Task: estimate the ML-r2SCAN+rVV10 result for a (102)-oriented surface of BaPbO2S (space group P4/mmm).
Answer: vacuum work function 4.81 eV

Task: estimate the ML-r2SCAN meta-GGA result for a (151)-oriented surface of TaWCu (space group Cmcm).
Answer: vacuum work function 4.51 eV

Q: What does ML-DFT (PBEsol) give for the (131) surface of VB (space group Cmcm)?
A: The vacuum work function is 3.83 eV.

Task: estimate the ML-DFT (PBEsol) result for the (010) surface of Ni2Ir13 (space group P-1).
Answer: vacuum work function 5.32 eV

Q: What does ML-r2SCAN meta-GGA give for the (100) surface of V3Au (space group Pm-3n)?
A: The vacuum work function is 4.15 eV.

Task: estimate the ML-r2SCAN meta-GGA result for the (110) surface of ZrWO4 (space group Cmcm).
Answer: vacuum work function 4.58 eV

Task: estimate the ML-r2SCAN meta-GGA result for a (110)-oriented surface of BaY3CoO4 (space group P4/mmm).
Answer: vacuum work function 2.15 eV

Task: estimate the ML-r2SCAN+rVV10 result for the (001) surface of Ni3Bi2S2 (space group C2/m).
Answer: vacuum work function 4.49 eV

Q: What does ML-r2SCAN+rVV10 give for a (001)-oriented surface of Pm2TlTe (space group Cmcm)?
A: The vacuum work function is 3.28 eV.

Task: estimate the ML-r2SCAN meta-GGA result for the (211) surface of BaVSb21Te3Se4 (space group P4/nbm).
Answer: vacuum work function 4.34 eV

Q: What does ML-r2SCAN meta-GGA give for the (013) surface of Y2Pd6P (space group Immm)?
A: The vacuum work function is 4.10 eV.

Task: estimate the ML-r2SCAN meta-GGA result for the (0001) surface of ScAlCo2 (space group R-3m).
Answer: vacuum work function 2.99 eV

Task: estimate the ML-RPBE result for a (100)-oriented surface of Y5Ir4Cu (space group P4/mmm).
Answer: vacuum work function 3.56 eV

Task: estimate the ML-r2SCAN meta-GGA result for a (10-14)-oriented surface of MnV3Co2As2W3 (space group R32).
Answer: vacuum work function 4.09 eV

Q: What does ML-r2SCAN meta-GGA give for a (001)-oriented surface of Mn3BeB16 (space group P2/m)?
A: The vacuum work function is 5.13 eV.

Task: estimate the ML-r2SCAN meta-GGA result for a (101)-oriented surface of ScZn11Ge (space group C2/m).
Answer: vacuum work function 4.30 eV